Output of a DFT surrogate for real and hypothetical materials.

Ca3SeS2 (space group P-3m1), C on Se's site by ML-r2SCAN with HSE06 band edges (remark: further charges may be stable) → charge-state transition level (+/0) referenced to the VBM 0.9 eV
CeO<sub>2</sub> (space group Fm-3m), Fe atom occupying a Ce lattice site by ML-r2SCAN with HSE06 band edges (remark: further charges may be stable) → charge-state transition level (+/0) referenced to the VBM 1.2 eV
Cu<sub>2</sub>La<sub>2</sub>O<sub>2</sub>TeS (space group P4mm), Mg atom occupying a Cu lattice site by ML-r2SCAN with HSE06 band edges (remark: further charges may be stable) → charge-state transition level (+/0) referenced to the VBM 2.0 eV
Mg2InAsN4 (space group Pmn21), As vacancy by ML-HSE06 (remark: further charges may be stable) → charge-state transition level (+/0) referenced to the VBM 2.4 eV
BeCH<sub>2</sub> (space group I-42d), H vacancy by ML-HSE06 (remark: further charges may be stable) → charge-state transition level (+/0) referenced to the VBM 1.5 eV
VScO<sub>4</sub> (space group Cmcm), vanadium on the Sc site by ML-r2SCAN with HSE06 band edges (remark: further charges may be stable) → charge-state transition level (+/0) referenced to the VBM 2.6 eV
SnO<sub>2</sub> (space group P4<sub>2</sub>/mnm), O vacancy by ML-r2SCAN (remark: further charges may be stable) → charge-state transition level (+/0) referenced to the VBM 2.3 eV
cubic W<sub>2</sub>HfO<sub>8</sub>, Mn atom occupying a Hf lattice site by ML-r2SCAN with HSE06 band edges (remark: further charges may be stable) → charge-state transition level (+/0) referenced to the VBM 1.0 eV
PdS (space group P4<sub>2</sub>/m), Cl atom occupying a S lattice site by ML-HSE06 (remark: further charges may be stable) → charge-state transition level (+/0) referenced to the VBM 0.8 eV
Ba<sub>2</sub>Sc<sub>2</sub>B<sub>4</sub>O<sub>11</sub> (space group C2/c), N atom occupying an O lattice site by ML-r2SCAN with HSE06 band edges (remark: further charges may be stable) → charge-state transition level (+/0) referenced to the VBM 0.6 eV
GaInAg<sub>2</sub>O<sub>4</sub> (space group P-3m1), F atom occupying an O lattice site by ML-r2SCAN with HSE06 band edges (remark: further charges may be stable) → charge-state transition level (+/0) referenced to the VBM 1.7 eV
Cr2GeSiP4 (space group I-4), P vacancy by ML-DD-RSH-CAM (remark: further charges may be stable) → charge-state transition level (+/0) referenced to the VBM 0.4 eV